{"compound": "Sb (0001)/Sr-terminated SrHfO3 (101) (orthorhombic perovskite structure)", "method": "ML-r2SCAN+rVV10 with HSE06 band edges", "Schottky barrier height for electrons [eV]": 3.75}